{"compound": "amorphous Al₀.₄₄Y₀.₂₆La₀.₂₅Si₀.₀₅Ox", "method": "an ML model of a learned potential", "mass density [g cm⁻³]": 4.51}
{"compound": "amorphous Si₀.₄₈Y₀.₃₂La₀.₂Ox", "method": "an ML model of a learned potential", "mass density [g cm⁻³]": 4.21}
{"compound": "amorphous Al₀.₆₅Si₀.₂₂Ti₀.₁₃Ox", "method": "an ML model of a learned potential", "mass density [g cm⁻³]": 2.86}
{"compound": "amorphous As–Sb–Se–S (20 at.% As, 8 at.% Sb, 10 at.% Se and 62 at.% S)", "method": "an ML model of a learned potential", "mass density [g cm⁻³]": 3.16}
{"compound": "amorphous Si₀.₄₅La₀.₃₈Al₀.₁₇Ox", "method": "an ML model of a learned potential", "mass density [g cm⁻³]": 4.10}
{"compound": "amorphous Ge20Sb28Te52", "method": "an ML model of a learned potential", "mass density [g cm⁻³]": 5.84}
{"compound": "amorphous Si56Al31Y13 oxide", "method": "an ML model of a learned potential", "mass density [g cm⁻³]": 2.75}
{"compound": "amorphous Si-Ta-O-N (cation ratio Si:Ta = 63:37, N/(N+O) = 0.14)", "method": "an ML model of a learned potential", "mass density [g cm⁻³]": 4.19}
{"compound": "amorphous Ga–Ge–Si–Se–S (31 at.% Ga, 31 at.% Ge, 5 at.% Si, 16 at.% Se and 17 at.% S)", "method": "an ML model of a learned potential", "mass density [g cm⁻³]": 4.35}
{"compound": "amorphous Al-Si-O-N (cation ratio Al:Si = 66:34, N/(N+O) = 0.2)", "method": "an ML model of a learned potential", "mass density [g cm⁻³]": 2.81}
{"compound": "amorphous Ge–As–S (3 at.% Ge, 47 at.% As and 50 at.% S)", "method": "an ML model of a learned potential", "mass density [g cm⁻³]": 3.19}
{"compound": "amorphous Sb43Si16Te41", "method": "an ML model of a learned potential", "mass density [g cm⁻³]": 5.41}